Estimates, from a fitted model

For each compound: ML-estimated optical refractive index; ML-estimated average atomic volume [Å³]
Pb0.91Sn0.09Se: 5.15, 29
AgCO: 2.15, 13.6
monoclinic SbHSeF10 (P21/c, monoclinic): 1.43, 14.5
RbHgCl3(H2O)2: 1.63, 17.5
Ca0.95Cu0.05Si2B2O8: 1.60, 10.5
SiP2O6F2: 1.50, 12.4
GdInCoI3O12: 2.00, 14.4
tetragonal N2H12PdBr4O2 (P42/mnm, tetragonal): 1.78, 12.6
K3FeAgCl6: 1.67, 26
CdPt(ScS3)2: 2.91, 21
PH4N0.99Cl0.01O3: 1.52, 9.2
K2Ni2Te3O12: 1.80, 14.2
H12C10BrN7: 1.71, 10.4
monoclinic Sb6H3O4N2F (C2/c, monoclinic): 2.28, 15.8
CsGaGe2O6: 1.71, 15.6
TlH4Se4Br: 2.32, 21
monoclinic LiH5C6SBr2O4 (P21/c, monoclinic): 1.73, 13.2
OsH4I3O2F6: 1.95, 16.5
Cs0.3Rb1.7SnBr6: 1.81, 35
NH4MnBr3: 1.79, 17.3
MgPtF6 (R-3): 1.57, 12.3
Cr0.5In0.5SbTe3: 4.33, 30
B3Fe4O13Zn3: 2.10, 9.7
GeMgP2: 2.95, 22